Task: estimate the ML-r²SCAN result for Sr2AuAl3 (P63/mmc).
Answer: transverse wave speed c_T 2.7 km/s

Q: What does ML-r²SCAN+rVV10 give for ScAlSe₃ (Immm)?
A: The theoretical density is 4.1 g/cm³.

Q: What does ML-r²SCAN give for Cr4SnGeC2 (P-6m2)?
A: The absorption cross section per particle volume (C_abs/V) for a small sphere immersed in water, 400 to 700 nm is 14 μm²/μm³.

Task: estimate the ML-r²SCAN result for NbMoSn2 (Cmmm).
Answer: wavelength of the dip in R(λ) 469 nm

Q: What does ML-r²SCAN+rVV10 give for Ca₂IrAl (R3m)?
A: The ε_2 at 2 eV excluding the intraband (Drude) term is 10.

Q: What does ML-r²SCAN give for Ag2CaSnS4 (Pc)?
A: The elastic modulus (E) is 31 GPa.

Q: What does ML-r²SCAN+U give for FeLu2HfO6 (P1) (at 300 K)?
A: The frequency at 90% cumulative lattice thermal conductivity is 128 cm^-1.

Task: estimate the ML-r²SCAN result for Zn2Ge2As3P (C2).
Answer: density of states effective mass for electrons 0.08 m0

Q: What does ML-r²SCAN give for Zr₃CoN₅ (Cm)?
A: The total DOS at the Fermi energy is 0.14 per eV per atom.

Task: estimate the ML-r²SCAN+U result for CoMnWO6 (P42nm).
Answer: vibrational contribution to the free energy at 298 K 52 meV/atom

Task: estimate the ML-r²SCAN+U result for Ni6Ga5O15 (P1).
Answer: energy separation to the next conduction band of the same spin 0.1 eV

Q: What does ML-r²SCAN + SOC give for Rb4CaBr6 (R-3c)?
A: The conduction band spin splitting parameter α_c is 0.000 eV Å.

Task: estimate the ML-r²SCAN result for IrAsP (P2₁3).
Answer: longitudinal piezoelectric e constant maximised over direction 0.1 C m⁻²

Q: What does ML-r²SCAN give for Th₅Ru₁₉P₁₂ (P-62m)?
A: The spin polarisation at the Fermi level is 4 %.

Q: What does ML-r²SCAN+rVV10 give for amorphous Ta-Ti-Si-O (cation ratio Ta:Ti:Si = 54:34:12) (remark: a learned potential made the glass)?
A: The mean bond length ⟨d⟩ is 1.91 Å.

Q: What does ML-r²SCAN+rVV10 give for WZr₃Te₄Bi₄ (P-6m2)?
A: The average elastic wave velocity v_m is 2.1 km/s.

Q: What does ML-HSE06 give for hydrogen in an interstitial position in cadmium(II) selenide (F-43m) (remark: further charges may be stable)?
A: The (+1/0) level's depth below the conduction band minimum is 0.0 eV.

Q: What does ML-r²SCAN give for Ni₂ZnN (C2/m)?
A: The electrical resistivity times electron MFP is 15 ×10⁻¹⁶ Ω m².

Q: What does ML-r²SCAN give for La₂MgAg₄Ga₃ (P-4m2)?
A: The minimum Drude plasma frequency over polarization directions is 3.6 eV.

Task: estimate the ML-r²SCAN+rVV10 with HSE06 band edges result for F-43m CdSe(110) on Fm-3m NaF(100).
Answer: conduction band offset ΔE_c (positive if lower in the substrate) -3.8 eV

Q: What does ML-r²SCAN give for titanium pyroarsenate (C2/m)?
A: The ∂E_g/∂p is 32 meV/GPa.

Q: What does ML-r²SCAN give for Mo₃GeSi₅ (Fmm2)?
A: The ε_2 at 1.25 eV excluding the intraband (Drude) term is 7.

Q: What does ML-r²SCAN give for the neutral yttrium vacancy in YPt (Pm-3m) (Y-rich)?
A: The unrelaxed defect formation energy is 3.5 eV.

Q: What does ML-r²SCAN+rVV10 give for Ag₂Hf₃Te₇ (R3)?
A: The theoretical density is 7.9 g/cm³.